Surrogate-model predictions for known or invented materials.

ML-r²SCAN run on Al2Pd3 [P2_1/m, monoclinic], (21-1) slab finished: surface formation energy = 1.48 J m-2
ML-r²SCAN+rVV10 run on SnCaF6 [P4_2/mcm, tetragonal], (112) slab finished: surface formation energy = 0.54 J m-2
ML-r²SCAN run on K2PdGeSe4 [I4/mcm], (100) surface finished: surface formation energy = 0.19 J m-2
ML-r²SCAN+rVV10 run on Sn4HgCd3As8 [P-4, tetragonal], (100) slab finished: surface formation energy = 0.69 J m-2